Predictions of a model fitted to DFT for materials that may not exist (not calculations)

At the ML-r2SCAN meta-GGA level, LaB₆ (Im3̄m) shows a free-carrier plasma frequency of 5.26 eV.
According to ML-r2SCAN meta-GGA, Al₂GaAg₅ (Pbam) has a free-carrier plasma frequency of 7.17 eV.
At the ML-r2SCAN meta-GGA level, VTa₆AsSe₆ (P2₁) shows a free-carrier plasma frequency of 1.24 eV.
At the ML-r2SCAN+rVV10 level, Bi₃Pr₁₀Sb₃ (P6̄2m) shows a free-carrier plasma frequency of 2.59 eV.
At the ML-r2SCAN meta-GGA level, CaNiH3 (Pm-3m) shows a free-carrier plasma frequency of 5.62 eV.
At the ML-r2SCAN meta-GGA level, Pt3Ir (Pnma) shows a free-carrier plasma frequency of 5.36 eV.
According to ML-r2SCAN meta-GGA, SnAlMn₄Ge (P3m1) has a free-carrier plasma frequency of 2.56 eV.
At the ML-r2SCAN meta-GGA level, Mg5Ti2Ag5PdAu (P4/mmm) shows a free-carrier plasma frequency of 4.58 eV.
At the ML-r2SCAN meta-GGA level, SrCa2Ni2PdRu2 (P-43m) shows a free-carrier plasma frequency of 3.26 eV.
According to ML-r2SCAN meta-GGA, Ni2Rh3Pd8 (P-1) has a free-carrier plasma frequency of 4.32 eV.
At the ML-r2SCAN meta-GGA level, Mn₂MgZr₂ (P6₃/mmc) shows a free-carrier plasma frequency of 2.08 eV.
According to ML-r2SCAN meta-GGA, Ag₄Y₃Si₄ (Immm) has a free-carrier plasma frequency of 3.05 eV.
According to ML-r2SCAN meta-GGA, Ca6PtZn5 (Cmmm) has a free-carrier plasma frequency of 4.86 eV.
According to ML-r2SCAN meta-GGA, Co5Pt2Ga (Amm2) has a free-carrier plasma frequency of 4.80 eV.
According to ML-r2SCAN meta-GGA, Be₂Pt₂Tb (I4/mmm) has a free-carrier plasma frequency of 5.64 eV.
According to ML-r2SCAN meta-GGA, PtSn₂Zn₃Mg₆ (Pmc2₁) has a free-carrier plasma frequency of 4.75 eV.